Estimates from a network trained on simulations (not simulated directly):

A Cl interstitial in MgSiO3 (P2_1/c, No. 14) was studied in an ML model of the study of a defect (r2SCAN, against HSE06's band edges) (remark: further charges may be stable), where its E_form (mid-gap Fermi level, growth conditions favoring the defect) equals 5.0 eV.
Within an ML model of the study of a defect (r2SCAN+rVV10, against HSE06's band edges), a Ni interstitial in In4Na2K3I9 (Immm, No. 71) (remark: further charges may be stable) is found to have an E_form (mid-gap Fermi level, growth conditions favoring the defect) of 1.6 eV.